a-Ag24B22S54 by ML-r²SCAN with HSE06's shift (remark: a learned potential made the glass; this method failed a lab check) => estimated optical band gap (Tauc) 2.53 eV
a-Ge5Sb46Te20Se29 by ML-r²SCAN with HSE06's shift (remark: a learned potential made the glass; this method failed a lab check) => estimated optical band gap (Tauc) 0.68 eV